Surrogate-model predictions

Within ML-estimated DFT-HSE06, a zirconium–magnesium defect pair (Zr(Si)–Mg(Si)) in 4H-SiC is found to have a pair binding energy (isolated defects minus complex) for neutral defects of 0.1 eV.